Estimated by a model fitted to DFT

monoclinic indium gallium zinc oxide (P2/m, #10), complex of a vacancy on the Ga sublattice and a Ge dopant on a Ga site, an ordered alloy by ML-estimated HSE06 (remark: shallow levels aren't counted) => transition level above valence band (-1/-2) 1.31 eV
diamond cubic elemental silicon (Fd-3m, #227), complex of the Si self-interstitial and substitutional Pt by ML-HSE06 => binding energy (positive if they attract) (Fermi level at the valence band's top) 1.42 eV
rutile germanium oxide, complex of a N dopant on an O site and an In dopant on a Ge site by ML-HSE06 => binding energy (positive if they attract) (Fermi level at the valence band's top) 2.12 eV
zinc-blende ZnS (F-43m), Al on Zn's site next to F on S's site by ML-estimated HSE06 => binding energy (positive if they attract) (between neutral defects) 1.81 eV
orthorhombic yttrium(III) fluoride (Pnma, #62), N interstitial migration, 1+ charge state by estimated r²SCAN => migration barrier 1.03 eV
monoclinic zirconium oxide, complex of a Na dopant on a Zr site and an Al dopant on a Zr site by surrogate HSE06 => binding energy (positive if they attract) (Fermi level at mid-gap) -0.04 eV
wurtzite gallium mononitride (P63mc, #186), complex of interstitial K and a Mo dopant on a Ga site by estimated HSE06 (remark: shallow levels aren't counted) => transition level below conduction band (+1/0) 0.14 eV
cubic diamond (carbon), complex of substitutional Sn and substitutional F by ML-estimated HSE06 => binding energy (positive if they attract) (between neutral defects) 4.18 eV
zinc-blende aluminium arsenide (F-43m, #216), complex of interstitial Mn and a B dopant on an Al site by estimated HSE06 (remark: shallow levels aren't counted) => transition level above valence band (+2/+1) 0.46 eV
wurtzite beryllium monoxide, complex of interstitial H and a S dopant on an O site by estimated HSE06 => binding energy (positive if they attract) (Fermi level at the conduction band's bottom) -0.34 eV
4H-SiC (P63mc), Al on C's site next to Li on C's site by estimated HSE06 => binding energy (positive if they attract) (Al_C(-1) + Li_C(0) → Al_C–Li_C(-1)) 1.34 eV
cubic calcium difluoride, complex of interstitial Cr and a Hf dopant on a Ca site by ML-HSE06 => binding energy (positive if they attract) (Hf_Ca(+1) + Cr_i(0) → Hf_Ca–Cr_i(+1)) 1.01 eV
cassiterite (tin(IV) oxide), complex of a Sb dopant on a Sn site and a Ca dopant on a Sn site by ML-estimated HSE06 => binding energy (positive if they attract) (between neutral defects) 2.69 eV
β-Si3N4 (P63/m), Ga on Si's site next to Ge on Si's site by ML-predicted HSE06 (remark: shallow levels aren't counted) => transition level above valence band (0/-1) 0.56 eV
BN (F-43m), Na on B's site next to Na on B's site by ML-estimated HSE06 => binding energy (positive if they attract) (Na_B(+1) + Na_B(+1) → Na_B–Na_B(+2)) 2.32 eV
Si2N2O (Cmc21), S migration by the interstitial mechanism, orthorhombic, charge +1 by ML-estimated HSE06 => migration barrier 0.75 eV
hcp elemental ruthenium (P63/mmc, #194), vacancy-mediated Se diffusion on the Ru sublattice by ML-predicted r²SCAN => migration barrier 2.09 eV
zircon-type ZrSiO4 (I41/amd, #141), vacancy-mediated As diffusion on the O sublattice, 1- charge state by ML-predicted r²SCAN => migration barrier 3.82 eV
o-hafnium dioxide (Pca21, #29), complex of interstitial Li and interstitial K by ML-predicted HSE06 => binding energy (positive if they attract) (K_i(-1) + Li_i(-1) → K_i–Li_i(-2)) 0.47 eV
θ-Al2O3 (C2/m), Ge on Al's site next to a vacancy of Al by ML-estimated HSE06 => binding energy (positive if they attract) (Fermi level at mid-gap) 1.58 eV
rhombohedral yttrium oxide fluoride (R-3m, #166), vanadium interstitial migration, 2+ charge state by ML-r²SCAN => migration barrier 2.11 eV
α-quartz silicon(IV) oxide, complex of interstitial H and a Ca dopant on a Si site by surrogate HSE06 => binding energy (positive if they attract) (Ca_Si(+1) + H_i(+1) → Ca_Si–H_i(+2)) 1.09 eV
bixbyite In2O3 (Ia-3), C on In's site next to Si on O's site by ML-HSE06 => binding energy (positive if they attract) (C_In(+1) + Si_O(+6) → C_In–Si_O(+7)) 1.16 eV
zinc-blende gallium monoarsenide, complex of interstitial Na and a B dopant on a Ga site by ML-HSE06 => binding energy (positive if they attract) (between neutral defects) -0.09 eV
beta-Ga2O3 (C2/m), Nb on Ga's site next to Re on Ga's site by estimated HSE06 => binding energy (positive if they attract) (Nb_Ga(0) + Re_Ga(0) → Nb_Ga–Re_Ga(0)) 0.35 eV
rhombohedral lanthanum aluminum oxide (R-3c, #167), complex of interstitial N and a Ga dopant on an Al site by estimated HSE06 => binding energy (positive if they attract) (Ga_Al(0) + N_i(-1) → Ga_Al–N_i(-1)) 0.04 eV
zinc-blende CdTe (F-43m), As on Te's site next to C on Te's site by ML-predicted HSE06 => binding energy (positive if they attract) (As_Te(-1) + C_Te(-2) → As_Te–C_Te(-3)) -0.38 eV
A-lanthanum(III) oxide, complex of a vacancy on the La sublattice and a Li dopant on a La site by surrogate HSE06 => binding energy (positive if they attract) (Li_La(-2) + v_La(-1) → Li_La–v_La(-3)) 0.46 eV
cuprite dicopper oxide, complex of a Mn dopant on a Cu site and a La dopant on a Cu site by ML-estimated HSE06 (remark: shallow levels aren't counted) => transition level above valence band (+1/0) 1.56 eV
zinc-blende ZnTe (F-43m, #216), vacancy-mediated O diffusion on the Te sublattice, neutral charge state by surrogate HSE06 => migration barrier 2.11 eV
w-aluminium nitride, complex of a Si dopant on an Al site and an As dopant on a N site by surrogate HSE06 => binding energy (positive if they attract) (As_N(0) + Si_Al(-1) → As_N–Si_Al(-1)) 1.28 eV
fcc nickel (Fm-3m, #225), vacancy-mediated P diffusion on the Ni sublattice by surrogate r²SCAN => migration barrier 1.18 eV